Surrogate-model predictions

Pb2ZrTiO6(110) [I4mm] [perovskite (100)]/SnF4(001) [I4/mmm]; ML-estimated r2SCAN+rVV10; work of separation: 0.75 J/m2
ScSb(100) [Fm-3m]/Cu2CdSiTe4(001) [I-42m]; ML-estimated r2SCAN+rVV10 (remark: this method failed a lab check: work of separation); work of separation: 1.08 J/m2
LaPt2(110) [Fd-3m]/Mg2Si(110) [Fm-3m]; ML-estimated r2SCAN+rVV10 (remark: this method failed a lab check: work of separation); work of separation: 2.32 J/m2
Pbcn Mo2C(010) on P212121 Ag2GeO3(010); ML-estimated r2SCAN+rVV10 (remark: this method failed a lab check: work of separation); work of separation: 2.86 J/m2
Sm(0001) [P6_3/mmc]/MgF2(101) [P4_2/mnm]; ML-estimated r2SCAN+rVV10 (remark: this method failed a lab check: work of separation); work of separation: 0.71 J/m2
ScRh3(110) [Pm-3m]/BN(0001) [P6_3/mmc]; ML-estimated r2SCAN+rVV10 (remark: this method failed a lab check: work of separation); work of separation: 0.91 J/m2
BaPdS2(110) [Cmcm]/Na3OCl(110) [Pm-3m]; ML-estimated r2SCAN+rVV10; work of separation: 0.73 J/m2
Ni3Se2(01-12) [R32]/Mo2C(010) [Pbcn]; ML-estimated r2SCAN+rVV10; work of separation: 2.85 J/m2
PtSn2(110) [Fm-3m]/AgInSe2(101) [I-42d]; ML-estimated r2SCAN+rVV10 (remark: this method failed a lab check: work of separation); work of separation: 0.74 J/m2
P4/mmm MnPt(110) on I4/mcm Zr2Si(211); ML-estimated r2SCAN+rVV10; work of separation: 3.88 J/m2
P6/mmm La10Si8O3(10-10) on Fm-3m Rb2S(111); ML-estimated r2SCAN+rVV10 (remark: this method failed a lab check: work of separation); work of separation: 0.53 J/m2
CaZn2As2(10-11) [P-3m1]/PbClF(001) [P4/nmm]; ML-estimated r2SCAN+rVV10; work of separation: 0.43 J/m2